These calculated values have been blurred a little, so none is exact.

Applied to the Sn_Si-C_Si associate in low quartz (silicon(IV) oxide), approximate DFT-HSE06 gives the Eb (energy released on pairing) for neutral pair from neutral constituents as 0.78 eV.
The table lists the approximate DFT-HSE06 Eb (energy released on pairing) for neutral pair from neutral constituents for the Ga_Al-C_N associate in 2H-aluminium nitride as about 0.51 eV.
Going by approximate DFT-HSE06, the Eb (energy released on pairing) for neutral pair from neutral constituents for the Sn_Ga-Si_Ga associate in beta-gallium sesquioxide should be -0.36 eV.
Going by approximate DFT-HSE06, the Eb (energy released on pairing) for neutral pair from neutral constituents for the C_Si-C_Si associate in diamond cubic elemental silicon should be about -1.4 eV.
For La on Zr's site next to Nb on Zr's site in monoclinic ZrO2 (P21/c), the approximate DFT-HSE06 Eb (energy released on pairing) for neutral pair from neutral constituents is 2.64 eV.
